At the ML-r²SCAN level, amorphous Si49Mg41Y10 oxide (remark: a learned potential made the glass) shows a formation energy of -3.03 eV/atom.

At the ML-r2SCAN+D3 level, Sb–Te glass (20 at.% Sb and 80 at.% Te) (remark: a learned potential made the glass) shows a formation energy of 0.05 eV/atom.

At the ML-r2SCAN+D3 level, amorphous Sb7S8Se85 (remark: a learned potential made the glass) shows a formation energy of 0.07 eV/atom.

At the ML-r²SCAN level, silicon scandium oxynitride glass (Sc/(Si+Sc) = 0.32, N/(N+O) = 0.18) (remark: a learned potential made the glass) shows a formation energy of -2.76 eV/atom.

According to ML-r²SCAN, melt-quenched amorphous Y$_2$O$_3$/TiO$_2$-doped SiO$_2$ (8.7 mol% Y$_2$O$_3$ and 4.3 mol% TiO$_2$) (remark: a learned potential made the glass) has a formation energy of -3.05 eV/atom.

According to ML-r²SCAN, silicon tantalum lanthanum oxynitride glass (Ta/(Si+Ta+La) = 0.37, La/(Si+Ta+La) = 0.1, N/(N+O) = 0.19) (remark: a learned potential made the glass) has a formation energy of -2.60 eV/atom.

At the ML-r²SCAN level, Si0.86Mg0.14O1.86 glass (remark: a learned potential made the glass) shows a formation energy of -2.90 eV/atom.

At the ML-r²SCAN level, Al0.81Y0.11Sr0.08O1.46 glass (remark: a learned potential made the glass) shows a formation energy of -3.22 eV/atom.